Machine-learning estimates, not calculations

Compound	Theory	Remark	Work of separation [J/m²]
Cs (111) [Im-3m] on Nb4AlC3 (0001) [P63/mmc]	ML-estimated r²SCAN+rVV10	-	0.67
LuS (100) [Fm-3m] on SrHg (100) [Pm-3m]	ML-estimated r²SCAN+rVV10	-	1.45
Pm-3m NbRh3(111) on P42/mnm MoO2(101)	ML-estimated r²SCAN+rVV10	-	3.38
Ni2Si (001) [Pnma] on Ti5Te4 (110) [I4/m]	ML-estimated r²SCAN+rVV10	-	1.67
TiSb2 (101) [I4/mcm] on K (110) [Im-3m]	ML-estimated r²SCAN+rVV10	-	0.97
HoTl (100) [Pm-3m] on TiRe (111) [Pm-3m]	ML-estimated r²SCAN+rVV10	-	3.89
Co2AlSi2 (11-20) [P-3m1] on CaIr2P2 (10-10) [P3221]	ML-estimated r²SCAN+rVV10	this method failed a lab check: work of separation	1.83
Zr3AlN (021) [Cmcm] on CrB (010) [Cmcm]	ML-estimated r²SCAN+rVV10	-	5.06
CsPbCl3 (110) [Pm-3m] on BaHI (001) [P4/nmm]	ML-estimated r²SCAN+rVV10	-	0.26
R-3m Ti5Al2C3(0001) on Fd-3m Pd13Te3(111)	ML-estimated r²SCAN+rVV10	-	4.28
Cu (110) [Fm-3m] on Ir2Si (100) [Pnma]	ML-estimated r²SCAN+rVV10	-	4.26
ScRh3 (110) [Pm-3m] on HfB2 (0001) [P6/mmm]	ML-estimated r²SCAN+rVV10	-	5.92
Pm-3m ScPt3(100) on Im-3m W(110)	ML-estimated r²SCAN+rVV10	-	5.09
RuB2 (110) [Pmmn] on Nb3Si2 (110) [P4/mbm]	ML-estimated r²SCAN+rVV10	-	4.41
Pm-3m PrB6(111) on Pnma SrCO3(001)	ML-estimated r²SCAN+rVV10	this method failed a lab check: work of separation	0.75
P42/mnm TaO2(100) on Cmcm Ca3VN3(010)	ML-estimated r²SCAN+rVV10	this method failed a lab check: work of separation	1.12